Surrogate-model predictions

- zinc-blende GaAs (F-43m), Y_Ga-V_Ga complex: estimated HSE06 pair binding energy at total charge -1 0.41 eV
- monoclinic zirconia, vanadium at an interstitial site next to an oxygen interstitial: surrogate HSE pairing energy for Fermi level at the conduction band minimum (positive if bound) -0.05 eV
- alpha-Al2O3, single H interstitial and substitutional Li on the Al site side by side: estimated HSE06 binding energy for Li_Al(+1) + H_i(+1) → Li_Al–H_i(+2) 0.62 eV
- beta-Ga2O3 (C2/m), Nb_Ga-P_Ga complex: ML-estimated HSE06 binding energy for E_F pinned at mid-gap -0.99 eV
- 4H-SiC (P63mc), interstitial Ni next to interstitial vanadium (V, which isn't a vacancy): ML-estimated HSE binding energy of the complex (Ni_i[0] + vanadium_i[2+] -> (Ni_i-vanadium_i)[2+], positive means attraction) 0.72 eV
- silicon, Cr atom at an interstitial site beside a Cl_i interstitial: estimated HSE06 binding energy in the neutral charge state 1.07 eV
- cubic BN, O-on-N substitution and one Sc atom in place of a host B atom on neighbouring sites: surrogate HSE06 charge-conserving binding energy for O_N(-1) + Sc_B(0) → O_N–Sc_B(-1) 2.14 eV
- wurtzite GaN, extra, interstitial F atom paired with interstitial N: ML-estimated HSE06 fixed-charge binding energy for F_i(+1) + N_i(+1) → F_i–N_i(+2) 1.69 eV
- monoclinic HfO2, one Cr atom in an interstitial position adjacent to one La atom in place of a host Hf atom: ML-HSE06 neutral complex dissociation energy 3.61 eV
- zinc-blende InP (F-43m), Ga-on-P substitution paired with a single Cd atom replacing In at nearest-neighbour distance: ML-estimated HSE06 fixed-charge binding energy for Cd_In(-1) + Ga_P(0) → Cd_In–Ga_P(-1) 0.3 eV
- bixbyite Y2O3, C-on-Y substitution in the first coordination shell of a single Hf atom replacing Y: ML-estimated HSE06 binding energy (positive if they attract) (C_Y(-1) + Hf_Y(+1) → C_Y–Hf_Y(0)) 0.83 eV
- α-quartz SiO2 (P3221), F on the O site paired with Re on the Si site: estimated HSE06 binding energy (positive if they attract) (between neutral defects) 2.33 eV